| Crystal | Symmetry | Functional | Remark | Result |
|---|---|---|---|---|
| CoPdF6 | I41/a | ML-r2SCAN+U | without LO-TO splitting | ω_max(Γ) 589 cm-1 |
| a-HfO2/BeSb interface | - | ML-r²SCAN | a learned potential made the glass | unrelaxed W_sep 1.96 J/m² |
| amorphous B–Al–Zr–O–N (33.4 at.% B, 5.8 at.% Al, 5.3 at.% Zr, 27.8 at.% O and 27.8 at.% N) | - | ML-r²SCAN | a learned potential made the glass | static dielectric constant 7.22 |
| Tl2Cu2GeSe4 | Ibam | ML-HSE06 | - | estimated bandgap 0.73 eV |